ML-r2SCAN+rVV10 with HSE06 band edges predicts that the point defect V_Se in ordered BeTe0.5Se0.5 (I-42d) (remark: further charges may be stable) has a transition level above valence band (0/-1) of 2.37 eV.
ML-r2SCAN with HSE06 band edges predicts that Li on Mg's site in Mg2HgS3 (Fdd2) (remark: further charges may be stable) has a transition level above valence band (0/-1) of 0.69 eV.
ML-HSE06 gives C on P's site in GeP2 (Pbam) (remark: further charges may be stable) a transition level above valence band (0/-1) of 0.67 eV.
ML-HSE06 gives the point defect V_O in BaGe(BO3)2 (C2/c) (remark: further charges may be stable) a transition level above valence band (0/-1) of 5.16 eV.